{"formula": "GeSeTe bilayer", "xc": "ML-r2SCAN+rVV10", "remark": "this method failed a lab check", "work of adhesion (W_ad) [J/m²]": 0.286}
{"formula": "C₁₀H₁₀BiN₁₁", "sg": "Cmc2₁, #36", "xc": "ML-r2SCAN+rVV10", "CBM effective mass [m_e]": 5.3}